Machine-learning estimates, not calculations

Compound, Space group, Case, Method, Result
beta-Si3N4, -, Fe–O defect pair (Fe_i–O_N), ML-estimated HSE06, binding energy for O_N¹⁺ + Fe_i¹⁺ ⇌ (O_N-Fe_i)²⁺ (energy cost of separating the pair) -0.78 eV
HfO2, Pca21, P on Hf's site next to Ti on Hf's site, estimated HSE06, binding energy for P_Hf³⁻ + Ti_Hf²⁻ ⇌ (P_Hf-Ti_Hf)⁵⁻ (energy cost of separating the pair) -0.27 eV
Al1 N1, -, Be–Si defect pair (Be_i–Si_Al), ML-estimated HSE06, binding energy for neutral defects (energy cost of separating the pair) 0.64 eV
As1 Ga1, -, Ta–Be defect pair (Ta_Ga–Be_Ga), surrogate HSE06, binding energy for Be_Ga¹⁻ + Ta_Ga²⁺ ⇌ (Be_Ga-Ta_Ga)¹⁺ (energy cost of separating the pair) 0.52 eV
ZnTe, F-43m, C on Zn's site next to Cl on Te's site, ML-estimated HSE06, binding energy for neutral defects (energy cost of separating the pair) 1.58 eV
alpha-quartz SiO2, P3221, Ca on Si's site next to interstitial K, ML-HSE06, binding energy for Ca_Si¹⁻ + K_i¹⁺ ⇌ (Ca_Si-K_i)⁰ (energy cost of separating the pair) 1.93 eV
2H-WSe2, -, Si–O defect pair (Si_Se–O_Se), surrogate HSE06, binding energy for O_Se⁰ + Si_Se¹⁻ ⇌ (O_Se-Si_Se)¹⁻ (energy cost of separating the pair) 0.11 eV
4H-SiC, -, In–Be defect pair (In_C–Be_C), ML-estimated HSE06, binding energy for Be_C⁰ + In_C¹⁺ ⇌ (Be_C-In_C)¹⁺ (energy cost of separating the pair) 2.43 eV
N2 O1 Si2, Cmc21, W–Ba defect pair (W_Si–Ba_Si), ML-predicted HSE06, binding energy for neutral defects (energy cost of separating the pair) 3.34 eV
cuprite Cu2O, -, Na–Si defect pair (Na_i–Si_Cu), surrogate HSE06, binding energy for Si_Cu⁰ + Na_i¹⁺ ⇌ (Si_Cu-Na_i)¹⁺ (energy cost of separating the pair) 0.11 eV
Ga1 Sb1, -, Si–In defect pair (Si_Sb–In_Ga), ML-predicted HSE06, binding energy for In_Ga⁰ + Si_Sb¹⁻ ⇌ (In_Ga-Si_Sb)¹⁻ (energy cost of separating the pair) 0.04 eV
Si, -, O–Be defect pair (O_i–Be_Si), estimated HSE06, binding energy for Be_Si²⁻ + O_i⁰ + h⁺ ⇌ (Be_Si-O_i)¹⁻ (energy cost of separating the pair) 0.51 eV
ordered Hf0.5Zr0.5O2, Pc, "Fe–vacancy defect pair (Fe_i–Va_Hf), an ordered alloy", estimated HSE06, binding energy for neutral defects (energy cost of separating the pair) 7.25 eV
monoclinic ZrO2, P21/c, vacancy–Al defect pair (Va_Zr–Al_Zr), estimated HSE06, binding energy for Al_Zr¹⁻ + Va_Zr⁰ ⇌ (Al_Zr-Va_Zr)¹⁻ (energy cost of separating the pair) 0.79 eV
α-Al2O3, R-3c, vacancy–As defect pair (Va_Al–As_O), ML-HSE06, binding energy for As_O⁰ + Va_Al³⁻ ⇌ (As_O-Va_Al)³⁻ (energy cost of separating the pair) 1.17 eV
O4 Si1 Zr1, I41/amd, Li–P defect pair (Li_i–P_Si), ML-predicted HSE06, binding energy for P_Si¹⁺ + Li_i¹⁺ ⇌ (P_Si-Li_i)²⁺ (energy cost of separating the pair) -0.3 eV